These calculated values have been blurred a little, so none is exact

{"compound": "ferroelectric orthorhombic HfO₂", "system": "Sr_Hf-Zr_Hf associate", "method": "approximate HSE06 hybrid DFT", "remark": "the host may rearrange around Sr_Hf–Zr_Hf(+1); the host may rearrange around Sr_Hf(+1)", "binding energy (positive if they attract) (Sr_Hf(+1) + Zr_Hf(0) → Sr_Hf–Zr_Hf(+1)) [eV]": 0.39}
{"compound": "HfZrO4", "space_group": "Pc", "system": "C on O's site next to F on O's site, an ordered alloy", "method": "approximate HSE06 hybrid DFT", "binding energy (positive if they attract) (C_O(+2) + F_O(+1) → C_O–F_O(+3)) [eV]": -0.47}